| Crystal | Symmetry | System | Theory | Remark | Result |
|---|---|---|---|---|---|
| (0 1 0)-oriented CdMgAgTlSe₄ surface | P222₁ | - | ML-r2SCAN | - | E_vac − E_VBM 5.88 eV |
| InAs–In₀.₁₈₇₅Al₀.₆₂₅Ga₀.₁₈₇₅As₀.₄₃₇₅Sb₀.₅₆₂₅ heterointerface, coherently strained to (110)-oriented InP | - | - | ML-HSE06 with spin–orbit coupling | this method failed a lab check | conduction band offset (In₀.₁₈₇₅Al₀.₆₂₅Ga₀.₁₈₇₅As₀.₄₃₇₅Sb₀.₅₆₂₅ relative to InAs) 1.01 eV |
| glassy Si–O (66 at.% Si and 34 at.% O, ρ = 2.250 g/cm³) | - | - | ML-r²SCAN+rVV10 | a learned potential made the glass | formation energy per atom -1.06 eV per atom |
| PdAgBi | P63/mmc | (20-21) surface | ML-RPBE | - | RPBE adsorption energy of C 4.16 eV |